compound	space group	case	method	result
Co₅Ta₇	C2/m	-	ML-DFT (r2SCAN)	minimum plasma energy ħω_p 2.17 eV
Ga₄CrYLaSi₂	P4/nmm	-	ML-DFT (r2SCAN)	modulus of elasticity in tension 121 GPa
calcium metaborate	Pmmn	-	ML-r2SCAN+U shifted to the HSE06 gap	η_max of an ideal 0.5 μm thick solar cell (direct transitions only) 0.1 %
GaTlSe₃	Cc	-	ML-r2SCAN+rVV10	elastic stiffness constant C66 10.7 GPa
NiTiSi₂	P2₁	point defect V_Si⁰	ML-DFT (r2SCAN)	total magnetic moment change ΔM upon vacancy formation 0.002 μ_B
Tl₅Ca₂RbSi₂O₉	P1̄	-	ML-DFT (r2SCAN)	predicted minimum vertical gap between the valence and conduction bands 2.41 eV
SnPd₂Li	Fm3̄m	-	ML-DFT (r2SCAN)	modulus of hydrostatic compression 119 GPa
Re₂₄Ca₅	I4̄3m	-	ML-DFT (r2SCAN)	density of states at the Fermi level with spin-orbit coupling 0.68 per eV per atom